A fitted model's guesses.

P63/mmc GaS(0001) on P63/mmc Ru(0001) was studied in ML-r2SCAN+rVV10 (remark: this method failed a lab check), where its work of separation equals 1.25 J/m². Pm-3m LuMg(110) on F-43m BAs(110) was studied in ML-r2SCAN+rVV10 (remark: this method failed a lab check), where its work of separation equals 2.62 J/m². Nb3Sn (111) deposited on GaAs (111)A, lattice match 3 was studied in ML-r2SCAN+rVV10 (remark: this method failed a lab check), where its work of separation equals 3.01 J/m². P4/mbm Nb3Si2(110) on P-31m Li2ZrF6(10-11), fit 2 was studied in ML-r2SCAN+rVV10 (remark: this method failed a lab check), where its work of separation equals 0.70 J/m². Within ML-r2SCAN+rVV10, NbAu2 (10-10) deposited on Li2PdO2 (011) (remark: this method failed a lab check) is found to have a work of separation of 3.09 J/m². Fm-3m Ni(111) on I41/a HfGeO4(001) was studied in ML-r2SCAN+rVV10 (remark: this method failed a lab check), where its work of separation equals 1.39 J/m². CuBS2 (101) deposited on Sb2Te3 (0001) was studied in ML-r2SCAN+rVV10 (remark: this method failed a lab check), where its work of separation equals 0.49 J/m². Within ML-r2SCAN+rVV10, P4/nmm BiOF(001) on Pm-3m FeCo(110) (remark: this method failed a lab check) is found to have a work of separation of 0.97 J/m². Fm-3m TmN(100) on F-43m BAs(110) was studied in ML-r2SCAN+rVV10 (remark: this method failed a lab check), where its work of separation equals 0.62 J/m². BaS (100) deposited on SrS2 (001) was studied in ML-r2SCAN+rVV10 (remark: this method failed a lab check), where its work of separation equals 0.33 J/m². Within ML-r2SCAN+rVV10, SrN6 (011) deposited on trigonal Si3N4 (10-10) (remark: this method failed a lab check) is found to have a work of separation of 1.47 J/m². Within ML-r2SCAN+rVV10, Ag (111) deposited on Cs2TeCl6 (111) (remark: this method failed a lab check) is found to have a work of separation of 0.36 J/m². Within ML-r2SCAN+rVV10, Nb2GaC (0001) deposited on tetragonal BaTiO3 (210) (remark: this method failed a lab check) is found to have a work of separation of 2.27 J/m². TiO2 (112) [I41/amd] deposited on BeTe (110), lattice match 3 was studied in ML-r2SCAN+rVV10 (remark: this method failed a lab check), where its work of separation equals 0.78 J/m². La4Ti3O12 (0001) deposited on InN (10-10) was studied in ML-r2SCAN+rVV10 (remark: this method failed a lab check), where its work of separation equals 1.39 J/m². Within ML-r2SCAN+rVV10, Ru (10-10) deposited on Nd2O2S (0001) (remark: this method failed a lab check) is found to have a work of separation of 1.72 J/m². TeO3 (11-20) deposited on Cu (111), lattice match 2 was studied in ML-r2SCAN+rVV10 (remark: this method failed a lab check), where its work of separation equals 2.74 J/m². Within ML-r2SCAN+rVV10, RuSi (100) deposited on SnO2 (100) (remark: this method failed a lab check) is found to have a work of separation of 2.01 J/m². Within ML-r2SCAN+rVV10, Cu2GeS3 (010) deposited on PbSe (110), lattice match 2 (remark: this method failed a lab check) is found to have a work of separation of 0.52 J/m². I4/mmm Ca4Sb2O(001) on Fm-3m SrO(100) was studied in ML-r2SCAN+rVV10 (remark: this method failed a lab check), where its work of separation equals 0.64 J/m². Co2B (101) deposited on Sb (0001) was studied in ML-r2SCAN+rVV10 (remark: this method failed a lab check), where its work of separation equals 2.01 J/m². Within ML-r2SCAN+rVV10, BaCu2O2 (001) deposited on Cu2ZnGeS4 (001) (remark: this method failed a lab check) is found to have a work of separation of 1.26 J/m². SrS2 (112) deposited on BaSnO3 (100) was studied in ML-r2SCAN+rVV10 (remark: this method failed a lab check), where its work of separation equals 1.37 J/m². TlBiS2 (01-12) deposited on CuGaS2 (101) was studied in ML-r2SCAN+rVV10 (remark: this method failed a lab check), where its work of separation equals 0.63 J/m².